Estimated by a model fitted to DFT

SrZn$_2$P$_2$ (10$\bar{1}$1)/tetragonal PbTiO$_3$ (100) interface by estimated r2SCAN+rVV10 => work of separation per unit area 1.16 J/m^2
Cmcm ScGe2(010) on P63/mmc Pt2B(0001) by estimated r2SCAN+rVV10 => work of separation per unit area 3.38 J/m^2
Cmcm ScSi(010) on Amm2 BaTiO3(010) by estimated r2SCAN+rVV10 (remark: this method failed a lab check: work of separation) => work of separation per unit area 1.49 J/m^2
PbI$_2$ (0001)/Sr$_3$Ti$_2$O$_7$ (001) interface by estimated r2SCAN+rVV10 => work of separation per unit area 0.25 J/m^2
R-3 CaMgC2O6(10-14) on Immm Na2PtO2(001) by estimated r2SCAN+rVV10 => work of separation per unit area 0.58 J/m^2
Ca (111)/InTaO$_4$ ($\bar{1}$11) stack by estimated r2SCAN+rVV10 (remark: this method failed a lab check: a work of adhesion's change between two substrates) => interface separation energy 3.03 J/m^2
F-43m SiGe(110) on P-4m2 CdZnTe2(100) [zincblende (110)] by estimated r2SCAN+rVV10 => work of separation per unit area 1.09 J/m^2
LiZnP (110)/LaVO$_4$ (010) interface by estimated r2SCAN+rVV10 => work of separation per unit area 1 J/m^2